# Surrogate-model predictions for real and hypothetical materials (not calculations)

Calculations on Hf2Ti3N6O [P2/m] with ML-DFT-r2SCAN yield a shear modulus of 123 GPa.

Calculations on the (100) face of CoPd5Se12 [C2/m] with ML-r²SCAN+D4 yield a work function of 5.57 eV.

With ML-RPBE, we obtain for the (01-12) face of Mn4Rh8NiSi3 [R-3m] an adsorption energy of OH by RPBE of -0.18 eV.

Calculations on Co at the Al position in GaAl2P3 [Cc] with ML-r²SCAN with HSE06 band edges (remark: further charges may be stable) yield a transition level above valence band (0/-1) of 0.75 eV.

With ML-r²SCAN+rVV10, we obtain for Na2CeU2S6 [C2/m] an estimated band gap of 0.00 eV.

Calculations on Ba in the Al matrix (T = 500 K) with ML-DFT-r2SCAN yield a free energy of segregation to grain boundaries of -2.25 eV.

With ML-DFT-r2SCAN, we obtain for B20Mo48Zr32 glass (remark: a learned potential made the glass) a density of 7.89 g/cm³.

With ML-DFT-r2SCAN, we obtain for Mg2P2O7 [Pnma] a static dielectric constant of 6.6.

Calculations on Ac3Bi7Mo3O24 [P-31c] with ML-DFT-r2SCAN yield a hole mass of 2.60 m_e.

With ML-DFT-HSE06, we obtain for Rb2Mo2O7 [Ama2] an estimated band gap of 5.03 eV.

With ML-DFT-r2SCAN, we obtain for BiTa on amorphous ZrO2 (remark: a learned potential made the glass; this method failed a lab check) an effective work function of 4.28 eV.

Calculations on Ti-terminated 211 MAX-structured Ti2AlN(0001) with a Pd(111) overlayer with ML-r²SCAN+rVV10 (remark: this method failed a lab check) yield a work of separation of 5.80 J/m².

With ML-r²SCAN with HSE06's shift, we obtain for amorphous Zr0.42Al0.3Y0.28O1.71 (remark: a learned potential made the glass; this method failed a lab check) an estimated Tauc gap of 5.38 eV.

Calculations on amorphous Zn52Si28Ge13W7 oxide with ML-r²SCAN+rVV10 (remark: a learned potential made the glass) yield a density of 4.51 g/cm³.

Calculations on Dy2Pa4O13 [C2221] with ML-DFT-r2SCAN yield a bulk modulus of 187 GPa.

Calculations on the ZnS(001)–Zr3Au interface with ML-r²SCAN with HSE06 band edges (remark: this method failed a lab check) yield an electron barrier of 0.93 eV.

Calculations on Fm-3m HfN(100) on R-3m LaCuO2(01-12) with ML-r²SCAN+rVV10 (remark: this method failed a lab check) yield a work of separation of 1.51 J/m².

Calculations on Pm-3m FeNi3(110) on P4/nmm LaOBr(001) with ML-r²SCAN+rVV10 (remark: this method failed a lab check) yield a work of separation of 0.65 J/m².

With ML-DFT-r2SCAN, we obtain for BaZn2P2 [P-3m1] a hole mass of 0.43 m_e.

With ML-r²SCAN+U, we obtain for Cu12ClO8F7 [I41/amd] a hole mass of 3.7 m_e.

Calculations on the Al(111)/1L-PdSe2 junction with ML-r²SCAN+rVV10 with HSE06 band edges (remark: this method failed a lab check) yield an electron barrier of 0.93 eV.

With ML-DFT-r2SCAN, we obtain for SrZn2N2 [P-3m1] a static dielectric constant of 20.1.

With ML-DFT-r2SCAN, we obtain for Y4Si10AgAu [R3m] an estimated band gap of 0.00 eV.

Calculations on NaAl5O8 [P4332] with ML-DFT-HSE06 yield an estimated band gap of 6.94 eV.

Calculations on the (001) surface of CuMg2GaSe4 [I-42m] (from the bulk band edges) with ML-DFT-r2SCAN yield an ionization potential of 6.24 eV.

With ML-r²SCAN+rVV10, we obtain for C20H20Ga5N6O14 [P-1] an electron effective mass of 21.0 m_e.

With ML-r²SCAN and r²SCAN+rVV10, we obtain for ordered As2Se2.25S0.75 [P321] an electronic permittivity of 13.0.

Calculations on BaNdCuTe3 [Cmcm] with ML-DFT-r2SCAN yield a bulk modulus of 35.4 GPa.

With ML-r²SCAN+rVV10, we obtain for the PtTe/1L-GeS junction a unrelaxed work of separation of 0.35 J/m².

With ML-r²SCAN with HSE06's shift, we obtain for amorphous Ge8Sn3Te80W9 (remark: a learned potential made the glass; this method failed a lab check) an estimated Tauc gap of 0.60 eV.

Calculations on orthorhombic Ag3Sn(001) deposited on cubic Au(111) with ML-r²SCAN+rVV10 (remark: this method failed a lab check) yield a work of separation of 1.89 J/m².

Calculations on Zr7NbNi8BTe7 [Pm] with ML-DFT-PBEsol yield an estimated band gap of 0.00 eV.